All values below are estimates from a machine-learned model of what the named method would give, not calculations or measurements. Some random noise has been added.

Note that the ML-estimated r2SCAN segregation energy per dopant atom for the Y (hcp)/Si(110) interface with Zn at an interstitial site (remark: an idealized interface) is about -3.02 eV.
If ML-estimated r2SCAN is used for Pt(001) deposited over Mg at a dose of 1.1e15 cm^-2 on lithium niobate-type LiTaO3(10-10) (remark: not checked against measurements), the resulting work of adhesion (energy per area to part the interface into relaxed surfaces, leaving the impurity where the energy is lower) is about 1.07 J/m².
The segregation energy (best interface site versus semiconductor bulk, negative values favour pile-up) obtained with ML-estimated r2SCAN for the Zr_i defect at the interface of IrGa on Si(111) (remark: an idealized interface) is about -2.5 eV.
The ML-estimated HSE06 number for the pair binding energy (neutral charge states, negative if unbound) of the Pd_i defect next to one Ag atom in place of a host Sc atom in bixbyite Sc2O3 is about 5.2 eV.
Note on an extra Ti atom between lattice sites paired with an interstitial Ag atom at nearest-neighbour distance in GaP (F-43m) (remark: all defects neutral): pair binding energy with ML-estimated HSE06 is 0.4 eV.
